Properties predicted by machine learning for possibly hypothetical materials.

We ran ML-r2SCAN on NiAgGe6 in P-6 and found that its lead of parallel spins over the best other order is 0 meV per magnetic atom.

We ran ML-r2SCAN on TaTi5GaCu6SnO5 in Pmn2_1 and found that its lead of parallel spins over the best other order is 1 meV per magnetic atom.

When NaSc2Fe2RhO8 in Cmc21 is calculated with ML-r2SCAN, the lead of parallel spins over the best other order is -224 meV per magnetic atom.

When Mn2In3O8 in C2/m is calculated with ML-r2SCAN+U+rVV10, the lead of parallel spins over the best other order is -6 meV per magnetic atom.

We ran ML-r2SCAN on Al3Fe6Co2Te6Rh in R3m and found that its lead of parallel spins over the best other order is -37 meV per magnetic atom.

We ran ML-r2SCAN+U on Sr2ScNbV3O12 in P-3 and found that its lead of parallel spins over the best other order is -1 meV per magnetic atom.

We ran ML-r2SCAN+U on Fe2TbSiO6 in Pmn21 (remark: 4f moments left out) and found that its lead of parallel spins over the best other order is -49 meV per magnetic atom.

When CaCu4Zn4 in I4/m is calculated with ML-r2SCAN, the lead of parallel spins over the best other order is 1 meV per magnetic atom.

We ran ML-r2SCAN+U on CaMn3O4 in Pm-3m and found that its lead of parallel spins over the best other order is -60 meV per magnetic atom.

We ran ML-r2SCAN+U on LiNi2O(VO4) in Cc and found that its lead of parallel spins over the best other order is -9 meV per magnetic atom.

When KLa12Sn2MoO24 in R-3 is calculated with ML-r2SCAN, the lead of parallel spins over the best other order is 0 meV per magnetic atom.

We ran ML-r2SCAN on TiNi2Al5 in P4/mmm and found that its lead of parallel spins over the best other order is -1 meV per magnetic atom.